Rough figures, taken from calculations and perturbed at random.

For the binding energy of the complex for neutral pair from neutral constituents (isolated defects minus complex) for a complex of a copper substitutional on zinc and an aluminum substitutional on zinc (CuZn–AlZn) in wurtzite zinc oxide, the approximate DFT-HSE06 value is about 0.9 eV.
Question: For the InP/In0.8125Ga0.1875As0.5P0.5 heterojunction, (001) orientation, at the in-plane lattice constant of InP, what is the conduction band offset of the second layer with respect to the first layer in approximate HSE06 with spin–orbit coupling? Answer: -0.29 eV.
As for a vertical WTeS/In2Se3-oct heterostructure of monolayers, the conduction band offset of the top layer with respect to the bottom layer with approximate r2SCAN+rVV10 with HSE06 band edges comes out at 0.7 eV.
In the approximate r2SCAN (VASP, on a learned potential's structure, cutoff ev: 450, mesh ang: 32) description of a Σ9(221) grain boundary in Cu with C at interstitial site 3, the per-defect segregation energy is about -0.12 eV.
Based on approximate DFT-HSE06, the binding energy of the complex for neutral pair from neutral constituents (isolated defects minus complex) for a complex of copper in an interstitial position and substitutional indium (Cu_i–In_Si) in diamond cubic silicon is estimated at 1.2 eV.
For a complex of an oxygen substitutional on nitrogen and an oxygen substitutional on nitrogen (ON–ON) in hexagonal gallium nitride, the approximate DFT-HSE06 binding energy of the complex for neutral pair from neutral constituents (isolated defects minus complex) is 0.17 eV.
We consider diffusion of the Sn_Zn-v_Zn complex in zinc-blende ZnSe (q = 0), for which the approximate DFT-r2SCAN energy of the highest saddle point for an impurity jump is about 1.45 eV.
System: B in place of Ge or Si at the interface of Si0.5Ge0.5 on Ge(001) (0.78×10¹⁴ per cm²) (remark: the alloy is an ordered stand-in); functional: approximate DFT-r2SCAN; dopant segregation energy (interface minus Ge bulk): about 0.0 eV.
For the conduction band offset of the top layer with respect to the bottom layer of a vertical PtTeSe/ZrSe2 heterostructure of monolayers, approximate r2SCAN+rVV10 with HSE06 band edges yields about 0.6 eV.
The entry for Mg on Sc's site next to interstitial H in cubic Sc2O3 (Ia-3) records the approximate DFT-HSE06 (1+/0) CTL below the CBM as about 6.0 eV.
Approximate r2SCAN+rVV10 with HSE06 band edges puts the valence band offset of the film with respect to the substrate for the ScNiSb(110)/LaGaO3(001) interface at 3.77 eV.
Entry for a vacancy of Se next to a vacancy of Se in zinc-blende ZnSe (F-43m): approximate DFT-r2SCAN binding energy of the complex for v_Se^•• + v_Se^•• → (v_Se-v_Se)^•••• (isolated defects minus complex) = about -0.85 eV.
Result for Mg_Ge or Mg_Si at the Si0.5Ge0.5/Si(111) interface (1.95×10¹⁴ per cm²) (remark: the alloy is an ordered stand-in), approximate DFT-r2SCAN level, dopant segregation energy (interface minus Si bulk): about -0.53 eV.
[approximate r2SCAN+rVV10 with HSE06 band edges] The valence band offset of the bottom layer with respect to the top layer for a vertical WSSe/MoxW1−xS2 (x = 0.5) heterostructure of monolayers (remark: this method failed a lab check: barrier for holes) is -1.2 eV.
Approximate DFT-r2SCAN predicts the lowest energy found at a separation of 4.28 Å relative to the nearest-neighbor pair (charge state +1) for Y on Hf's site next to a vacancy of O in monoclinic HfO2 (P21/c) to be 0.5 eV.
In this work, the hole barrier height for amorphous Al2O3 covered by crystalline Hf3ScN4, interfacial oxygen 7 nm⁻² (remark: a learned potential made the glass; doubtful) at the approximate r2SCAN with HSE06 band edges level is about 4.0 eV.
